Crystal, Symmetry, Case, Method, Remark, Result
NdPO4, I4_1/a, -, ML-r²SCAN, -, shear modulus 66 GPa
AsOF3, P-1, -, ML-HSE, -, electronic permittivity 2.1
ordered Mg0.5Zn0.5O(11-20) surface, P3m1, from the bulk band edges, ML-HSE, -, ionization energy 6.5 eV
Al2FeO4, Pm, -, ML-HSE, -, electronic permittivity 3.5
Bi solute in Pt at 400 K, -, -, ML-r²SCAN, -, free energy of segregation to grain boundaries -0.8 eV
Ga2GeTe, I-42d, -, ML-r2SCAN+rVV10, without LO-TO splitting, highest zone-center phonon frequency 287 cm-1
BiAlO3(11-20) (R3c) grown on BN(100) (F-43m), -, -, ML-r2SCAN+rVV10 with HSE06 band edges, -, valence offset (film less substrate) -1.4 eV
amorphous Nb18Ge14Se68 (at.%), -, -, ML-r2SCAN+D3, a learned potential made the glass, formation energy -0.4 eV/atom
two-layer ZrSe5, -, -, ML-r2SCAN+rVV10, this method failed a lab check, work of separation 0.27 J/m²
amorphous Si24Te64Se12 (at.%), -, -, ML-r2SCAN with HSE06's shift, a learned potential made the glass; this method failed a lab check, estimated Tauc gap 1.0 eV
amorphous In15Ge15Te41Se29 (at.%), -, -, ML-r2SCAN+rVV10, a learned potential made the glass, density 5.3 g/cm³
"InP0.6875As0.3125–ZnTe0.625S0.375 heterointerface, strained to InP (001)", -, -, ML-HSE06 + SOC, this method failed a lab check, electron barrier from the first layer into the second 0.8 eV
Nb3Ga2 on Si(110), -, -, ML-r2SCAN with HSE06 band edges, this method failed a lab check, electron barrier 0.4 eV
MoKRbO4(31-1) surface, Cc, -, ML-r2SCAN+rVV10, -, surface energy 0.4 J/m2
"Ga0.375Al0.625N–Al0.625In0.375N heterointerface, strained to AlN (0001)", -, -, ML-HSE06 + SOC, this method failed a lab check, electron barrier from the first layer into the second -1.3 eV
ML SnO on a graphite electrode, -, -, ML-r2SCAN+rVV10, -, unrelaxed work of separation 0.2 J/m²
Cu2MgSiTe4, I-42m, Si vacancy, ML-HSE, further charges may be stable, transition level above valence band (0/-1) 0.7 eV
PtS2, R-3m, Cr_Pt center, ML-r2SCAN+rVV10 with HSE06 band edges, further charges may be stable, transition level above valence band (0/-1) 0.9 eV
AgLaSrTe3, Cmcm, -, ML-r2SCAN+rVV10, without LO-TO splitting, highest zone-center phonon frequency 147 cm-1
NiPrO3, Pnma, -, ML-r²SCAN, 4f levels left out, estimated band gap 0.0 eV
"amorphous SnO2–WO3–In2O3–SrO (61.3 mol% SnO2, 17.2 mol% WO3, 7.5 mol% In2O3, 14 mol% SrO)", -, -, ML-r²SCAN, a learned potential made the glass, static dielectric constant 14
BeLi2B2O5, C2/c, -, ML-HSE, -, estimated band gap 7.7 eV
Mg2HfLa(10-14) surface, R-3m, -, ML-RPBE, -, adsorption energy of N by RPBE -2.3 eV
Tl2PaLaRb4Te7, R-3m, -, ML-r2SCAN+rVV10, -, bulk modulus 24 GPa
Ibam SiS2(010) on P42/mbc PdSe(100), -, -, ML-r2SCAN+rVV10 with HSE06 band edges, -, valence offset (film less substrate) -1.3 eV
Ga3CrV12, Pmmm, -, ML-r²SCAN, -, formation energy -0.2 eV/atom
Pd11Mo9Mn5Ti6, P-6m2, -, ML-r²SCAN, -, estimated band gap 0.0 eV
"PbTiO3–SrTi0.5Sn0.5O3 heterointerface, strained to SrTiO3 (001)", -, -, an ML model of a dielectric-dependent hybrid + SOC, this method failed a lab check, electron barrier from the first layer into the second 1.4 eV
Zr4ScTiSi4, Cm, -, ML-r²SCAN, -, phonon-limited resistivity at 300 K 63 μΩ cm
Pr2NiZrO6, P21/c, -, ML-r2SCAN+U and HSE06, -, electronic permittivity 4.4
CuBr(110) (F-43m) grown on WSe2(0001) (P6_3/mmc), -, -, ML-r2SCAN+rVV10 with HSE06 band edges, -, valence offset (film less substrate) -0.6 eV
TiCaGe2Se6, R3, Va_Ge center, ML-HSE, further charges may be stable, transition level above valence band (0/-1) 1.0 eV